Properties predicted by machine learning for possibly hypothetical materials (not calculations):

According to ML-r2SCAN, non-crystalline Al₂O₃-MgO-SiO₂ (46 mol% Al₂O₃ and 7.3 mol% SiO₂, balance MgO) (remark: a learned potential made the glass) has an energy of formation (E_form) of -3.03 eV per atom.

According to ML-r2SCAN+D3, non-crystalline As₄₆Ga₃₀S₁₇Si₇ (remark: a learned potential made the glass) has an energy of formation (E_form) of -0.33 eV per atom.